Estimates from a network trained on simulations for possibly hypothetical materials (not calculations):

Task: estimate the ML-r²SCAN result for SiO₂/HfO₂ (amorphous, oxide dipole layer with Dy/In = 75/25) (remark: a learned potential made the glass; this method failed a lab check; the HfO2 is largely crystalline).
Answer: Vth change -0.32 V

Q: What does ML-r2SCAN with HSE06 band edges give for LuSi on GaSb(110) (remark: this method failed a lab check)?
A: The n-SBH is 0.3 eV.